Estimated by a model fitted to DFT

Task: estimate the ML-r²SCAN+rVV10 result for P4/nmm ThOS(001) on F-43m AlP(100).
Answer: W_sep 1.06 J m⁻²

Task: estimate the ML-r²SCAN+rVV10 result for Pm-3m PrHg(110) on Pbam Ru5Si3(010).
Answer: W_sep 3.43 J m⁻²

Task: estimate the ML-r²SCAN+rVV10 result for Ti2AlC (0001) on a MgI2 (0001) substrate (remark: this method failed a lab check: work of separation).
Answer: W_sep 0.52 J m⁻²

Q: What does ML-r²SCAN+rVV10 give for Sr3P2O8 (0001) on a BaNiO3 (10-10) substrate?
A: The W_sep is 0.96 J m⁻².

Q: What does ML-r²SCAN+rVV10 give for Bi3Se4 (0001) on a LaMg3 (100) substrate?
A: The W_sep is 2.37 J m⁻².

Q: What does ML-r²SCAN+rVV10 give for Fm-3m TiC(100) on P3121 Se(10-10) (remark: this method failed a lab check: work of separation)?
A: The W_sep is 0.87 J m⁻².

Task: estimate the ML-r²SCAN+rVV10 result for Nb2GaC (0001) on a CaCN2 (01-12) substrate (remark: this method failed a lab check: work of separation).
Answer: W_sep 1.37 J m⁻²

Q: What does ML-r²SCAN+rVV10 give for the interface between In (101) and B-terminated ZrB2 (0001) (aluminium diboride structure) (remark: this method has passed no lab check, and failed one on pairs that react)?
A: The W_sep is 2.45 J m⁻².

Q: What does ML-r²SCAN+rVV10 give for CaCN2 (01-12) on a SrZnF4 (001) substrate?
A: The W_sep is 0.83 J m⁻².

Q: What does ML-r²SCAN+rVV10 give for ZrIr3 (100) on a TiSe (10-10) substrate?
A: The W_sep is 3.5 J m⁻².

Q: What does ML-r²SCAN+rVV10 give for Ni (100) on a LiGa (100) substrate?
A: The W_sep is 3.13 J m⁻².

Q: What does ML-r²SCAN+rVV10 give for hexagonal CdSe (11-20) on a KPrO2 (10-14) substrate?
A: The W_sep is 0.56 J m⁻².